Estimates, from a fitted model

# ML-estimated thermal conductivity [W/(m K)]; ML-estimated mean atomic volume [Å³ per atom]; ML-estimated Debye characteristic temperature [kelvin]
CdS4Sm2, 2.34, 26, 240
rhombohedral ScBi0.08B0.92O3 (R-3c, #167), 11.9, 10.5, 640
Ag2S3Si, 0.274, 21, 220
GdBSe3, 1.56, 23, 230
LaS3Te6Y5, 1.12, 29, 230
Na0.93Ag0.07InTe2, 0.61, 31, 160
O7Yb2Zr2, 2.51, 12.6, 510
Ca1.004Mg0.982Fe0.011Mn0.003C2O5.4N0.6, 4.37, 11.0, 520